R3m MoS2(0001) on I23 Bi12SiO20(100) | ML-r2SCAN+rVV10 with HSE06 band edges | valence band offset of MoS2 with respect to Bi12SiO20 0.64 eV
tetragonal Zr2YLa3Se10 in I-42m, no. 121, vacant Se site (Va_Se) | ML-r2SCAN+rVV10 with HSE06 band edges (remark: further charges may be stable) | charge-state transition level (+1/0) referenced to the VBM 1.17 eV
melt-quenched amorphous SiO2-La2O3-Y2O3-Sc2O3 (12.8 mol% La2O3, 9.6 mol% Y2O3 and 5.8 mol% Sc2O3, balance SiO2) | an ML model of a learned potential | mass density 3.77 g/cm3
orthorhombic Rh5Zr3 in Cmcm, no. 63, (111) face | ML-RPBE | E_ads(Cl) from RPBE -1.96 eV
hexagonal PrN in P6_3mc, no. 186, (10-10) face | ML-r²SCAN | surface energy 1.02 J/m^2
β-AlIn0.25Ga0.75O3/β-AlIn0.5Ga0.5O3 heterostructure grown on β-Ga2O3(010) | an ML model of a dielectric-dependent hybrid + SOC (remark: this method failed a lab check) | conduction band offset of β-AlIn0.5Ga0.5O3 with respect to β-AlIn0.25Ga0.75O3 -0.59 eV
AlGaAs2 (001) contacted by PdH | ML-r²SCAN | interfacial energy σ -0.09 J/m^2
rhombohedral Mg7Si14NiSb2O41 in R-3m, no. 166 | ML-r²SCAN | electron effective mass 1.00 m_0
monoclinic Np2ULi3P6 in C2/m, no. 12 | ML-HSE | estimated band gap 0.83 eV
L12-ordered Au3Cu, (110) face | ML-r²SCAN | electron work function 4.93 eV
β-Al0.25In0.25Ga1.5O3/β-Al0.5Ga1.5O3 on β-Al0.5In0.25Ga1.25O3(010) | an ML model of a dielectric-dependent hybrid + SOC (remark: this method failed a lab check) | valence band offset of β-Al0.25In0.25Ga1.5O3 with respect to β-Al0.5Ga1.5O3 -0.07 eV
bilayer Li2WSe4 | ML-r2SCAN+rVV10 (remark: this method failed a lab check) | ideal work of separation 0.205 J/m^2
Na2HgO2 (110) (I4/mmm)/GeSe (001) (Pnma) junction | ML-r2SCAN+rVV10 with HSE06 band edges | valence band offset of Na2HgO2 with respect to GeSe -2.07 eV
Al0.25Ga0.75Sb/In0.125Al0.875As0.8125Sb0.1875 heterostructure grown on In0.625Al0.375As(001) | ML-HSE06 + SOC (remark: this method failed a lab check) | valence band offset of Al0.25Ga0.75Sb with respect to In0.125Al0.875As0.8125Sb0.1875 0.89 eV
orthorhombic ZrLa2O5 in Cmcm, no. 63 | ML-r²SCAN | effective mass (holes) 2.44 m_0
a-SiO2/(Ce,Sn)Ox/a-HfO2 (Ce:Sn = 75:25 in the interlayer) | ML-r²SCAN (remark: a learned potential made the glass; this method failed a lab check; the HfO2 is largely crystalline) | threshold voltage shift ΔVth -0.416 V